Calculated results with some random noise added

Calculations on a pair made of Ca on the Zr site and Ca on the Zr site in monoclinic ZrO₂ (P2₁/c) with approximate HSE (remark: the host may rearrange around Ca_Zr–Ca_Zr(0); the host may rearrange around Ca_Zr–Ca_Zr(-1)) yield an acceptor ionization energy (−/0) of 0.66 eV.
With approximate HSE, we obtain for a pair made of Hf on the Al site and Y on the Al site in α-Al₂O₃ (R3̄c) (remark: some electrons of Hf_Al–Y_Al(-2) may be the host's own) a trap level Et − Ev (2−/−) of 7.66 eV.
With approximate HSE, we obtain for a pair made of F on the O site and an O self-interstitial in ferroelectric orthorhombic HfO₂ (remark: the host may rearrange around F_O–O_i(+1); F_O–O_i(-1) has rearranged away from the named sites) a trap level Et − Ev (−/+) of 2.23 eV.
Calculations on a pair made of N on the O site and Zr on the Sc site in cubic Sc₂O₃ with approximate HSE yield a trap level Et − Ev (2−/0) of 5.7 eV.
With approximate HSE, we obtain for Ga on Ge's site next to N on O's site in rutile GeO2 (P42/mnm) a trap level Et − Ev (2−/−) of 3.33 eV.
Calculations on a pair made of Y on the Hf site and an O vacancy in hafnon (HfSiO₄) with approximate HSE yield a trap level Et − Ev (3−/2−) of 6.83 eV.
Calculations on Mg on B's site next to a vacancy of B in BN (F-43m) with approximate HSE (remark: Mg_B–v_B(-4) may not be converged; Mg_B–v_B can rearrange into a lower defect) yield a trap level Et − Ev (4−/3−) of 4.98 eV.
With approximate HSE, we obtain for a pair made of a F self-interstitial and a F self-interstitial in cubic CaF₂ a trap level Et − Ev (0/+) of 1.18 eV.
Calculations on a pair made of antisite Ga on the Zn sublattice and Li on the Zn site in InGaZnO₄ (P2/m) (ordered alloy structure) with approximate HSE yield a trap level Et − Ev (0/+) of 0.56 eV.
Calculations on a pair made of Mg on the Ga site and a Ga vacancy in zinc-blende GaP with approximate HSE (remark: Mg_Ga–v_Ga(0) can rearrange into a lower defect; Mg_Ga–v_Ga(-1) can rearrange into a lower defect; Mg_Ga–v_Ga can rearrange into a lower defect) yield an acceptor ionization energy (−/0) of 0.3 eV.
With approximate HSE, we obtain for a pair made of Ga on the Si site and the Na interstitial in quartz (SiO₂) (P3₂21) (remark: the host may rearrange around Ga_Si–Na_i(-2); Ga_Si–Na_i(-2) may not be converged; some electrons of Ga_Si–Na_i(-2) may be the host's own) a trap level Et − Ev (2−/0) of 7.45 eV.
Calculations on a pair made of Cl on the C site and P on the C site in 4H-SiC with approximate HSE yield an acceptor ionization energy (−/0) of 2.97 eV.